Surrogate-model predictions

film of orthorhombic Mo₂C(101) on hexagonal Ru₂B₃(101̄2) by ML-r²SCAN+rVV10 → separation work 4.87 J/m²
film of hexagonal ZrB₂(0001) on orthorhombic IrSi(101) by ML-r²SCAN+rVV10 → separation work 4.87 J/m²
film of rutile-type RuO₂(110) on tetragonal CuAu(001) by ML-r²SCAN+rVV10 → separation work 2.48 J/m²
film of TiSi₂(010) (Fddd) on PbFCl-type LaSF(001) by ML-r²SCAN+rVV10 (remark: this method failed a lab check: work of separation) → separation work 1.07 J/m²